Surrogate-model predictions

surrogate r2SCAN+rVV10 gives tetragonal Zr3Te(110)/cubic RbGeI3(100) (remark: this method failed a lab check: work of separation) a W_sep of 1.84 J/m².

surrogate r2SCAN+rVV10 predicts that P-6m2 WC(10-10) on P42/mnm CoF2(101) (remark: this method failed a lab check: work of separation) has a W_sep of 0.72 J/m².

surrogate r2SCAN+rVV10 predicts that monoclinic HfTe3(001)/orthorhombic OsP2(010) (remark: this method failed a lab check: work of separation) has a W_sep of 0.68 J/m².

surrogate r2SCAN+rVV10 predicts that hexagonal Mg(10-10)/orthorhombic Ni3B(001) has a W_sep of 3.71 J/m².

surrogate r2SCAN+rVV10 gives tetragonal WSi2(001)/rhombohedral KBrO3(11-20) (remark: this method failed a lab check: work of separation) a W_sep of 3.17 J/m².

surrogate r2SCAN+rVV10 gives hexagonal Ti3Al(10-10)/orthorhombic Si2CN4(100) (remark: this method failed a lab check: work of separation) a W_sep of 2.86 J/m².

surrogate r2SCAN+rVV10 predicts that tetragonal NbP(001)/orthorhombic ScSi(010) has a W_sep of 2.99 J/m².

surrogate r2SCAN+rVV10 predicts that hexagonal MoP(0001)/rhombohedral BaTiO3(11-20) (remark: this method failed a lab check: work of separation) has a W_sep of 1.86 J/m².

surrogate r2SCAN+rVV10 gives I4/mmm BaO2(001) on Pnma CaSnO3(001) a W_sep of 0.79 J/m².

surrogate r2SCAN+rVV10 predicts that trigonal CdAs2O6(10-10)/cubic LuN(100) has a W_sep of 2.1 J/m².

surrogate r2SCAN+rVV10 predicts that rhombohedral B6As(01-12)/rhombohedral AgScO2(0001) has a W_sep of 1.72 J/m².

surrogate r2SCAN+rVV10 predicts that orthorhombic ScGe(010)/orthorhombic CuSe2(010) has a W_sep of 1.78 J/m².

surrogate r2SCAN+rVV10 gives orthorhombic BaTiO3(010)/triclinic Nb2Se9(010) a W_sep of 0.67 J/m².

surrogate r2SCAN+rVV10 predicts that cubic PtIn2(110)/cubic MgSe(100) (remark: this method failed a lab check: work of separation) has a W_sep of 0.56 J/m².

surrogate r2SCAN+rVV10 gives tetragonal Fe2B(211)/hexagonal TaB2(10-12) a W_sep of 3.94 J/m².

surrogate r2SCAN+rVV10 gives the Ce(001)/IrO2(101) interface (remark: this method has passed no lab check, and failed one on pairs that react) a W_sep of 5.68 J/m².

surrogate r2SCAN+rVV10 gives P63/mmc Ta2GaC(0001) on Immm K2PtS2(011) (remark: this method failed a lab check: work of separation) a W_sep of 1.28 J/m².

surrogate r2SCAN+rVV10 predicts that rhombohedral KErS2(10-14)/tetragonal Cs2HgO2(110) has a W_sep of 0.53 J/m².

surrogate r2SCAN+rVV10 predicts that tetragonal ZrSiSe(001)/monoclinic ZnAs2(100) (remark: this method failed a lab check: work of separation) has a W_sep of 0.3 J/m².

surrogate r2SCAN+rVV10 gives the Ce(111)/Ta-terminated ε-TaN-structured TaN(0001) interface (remark: this method has passed no lab check, and failed one on pairs that react) a W_sep of 3.99 J/m².

surrogate r2SCAN+rVV10 predicts that cubic HfB12(111)/rhombohedral Ti5Al2C3(0001) has a W_sep of 8.2 J/m².

surrogate r2SCAN+rVV10 predicts that trigonal Ag2BaS2(0001)/orthorhombic Sn2S3(001) has a W_sep of 0.42 J/m².

surrogate r2SCAN+rVV10 gives cubic LaPt2(110)/cubic PdGa(110) a W_sep of 2.93 J/m².

surrogate r2SCAN+rVV10 gives cubic GaAs(100)/tetragonal SrO2(001) a W_sep of 0.57 J/m².

surrogate r2SCAN+rVV10 gives P4/nmm Ta2Se(001) on Pm-3m HoRh(111) a W_sep of 1.4 J/m².

surrogate r2SCAN+rVV10 gives cubic ThN(100)/hexagonal Zr(10-10) a W_sep of 2.59 J/m².

surrogate r2SCAN+rVV10 gives the Ir(111)/zinc blende-structured SiC(110) interface (remark: this method failed its lab check) a W_sep of 4.14 J/m².

surrogate r2SCAN+rVV10 gives the Pd(001)/Li-terminated LiAlO2(101) interface (remark: this method failed a lab check: a work of adhesion's change between two substrates) a W_sep of 0.85 J/m².

surrogate r2SCAN+rVV10 gives hexagonal Ti(10-11)/hexagonal Hf(0001) a W_sep of 4.11 J/m².

surrogate r2SCAN+rVV10 gives orthorhombic YGe3(001)/cubic Nb(110) a W_sep of 3.06 J/m².

surrogate r2SCAN+rVV10 gives orthorhombic PtGe2(010)/cubic ScAs(100) a W_sep of 1.12 J/m².

surrogate r2SCAN+rVV10 gives Cu(001) on Sr-ended SrZrO3(101) (orthorhombic perovskite structure) (remark: this method failed a lab check: a work of adhesion's change between two substrates) a W_sep of 0.98 J/m².